Machine-learning estimates, not calculations

Q: What does estimated HSE06 give for a complex of the N-on-O substitution and an extra Co atom between lattice sites at nearest-neighbour separation in m-HfO2 (remark: shallow levels aren't counted)?
A: The transition level below conduction band (+7/+6) is 5.25 eV.